Surrogate-model predictions

estimated r2SCAN+rVV10 gives Pnma Cr3C2(001) on Pnma PtSi(101) a work of separation of 3.62 J/m². estimated r2SCAN+rVV10 predicts that tetragonal NbP(101) covered by orthorhombic HfTe$_{5}$(021) has a work of separation of 1.38 J/m². estimated r2SCAN+rVV10 predicts that tetragonal AgAlSe$_{2}$(101) covered by tetragonal NbP(001) (remark: this method failed a lab check: work of separation) has a work of separation of 2.21 J/m². estimated r2SCAN+rVV10 predicts that Au(001) in contact with Li-terminated LiAlO$_{2}$(101) (remark: this method failed a lab check: a work of adhesion's change between two substrates) has a work of separation of 0.63 J/m². estimated r2SCAN+rVV10 predicts that Fm-3m Ar(110) on P63mc GaN(11-20) has a work of separation of 0.16 J/m². estimated r2SCAN+rVV10 predicts that tetragonal CoSn$_{2}$(100) covered by hexagonal Mg(0001) has a work of separation of 1.51 J/m². estimated r2SCAN+rVV10 gives orthorhombic In$_{4}$Se$_{3}$(010) covered by cubic Ti$_{3}$InN(100) (remark: this method failed a lab check: work of separation) a work of separation of 1.19 J/m². estimated r2SCAN+rVV10 predicts that tetragonal ZrH$_{2}$(112) covered by hexagonal ScTe(10$\bar{1}$1) has a work of separation of 1.61 J/m². estimated r2SCAN+rVV10 predicts that tetragonal Ba$_{2}$SnO$_{4}$(001) covered by cubic SrMg(100) (remark: this method failed a lab check: work of separation) has a work of separation of 1.38 J/m². estimated r2SCAN+rVV10 gives cubic GdSb(100) covered by tetragonal Fe$_{2}$B(001) a work of separation of 2.6 J/m². estimated r2SCAN+rVV10 gives P63/mmc Ti3Al(20-21) on P63/mmc MnSb(10-10) a work of separation of 2.66 J/m². estimated r2SCAN+rVV10 gives P4/mmm BaNb4O6(001) on Pa-3 RuS2(100) (remark: this method failed a lab check: work of separation) a work of separation of 1.42 J/m².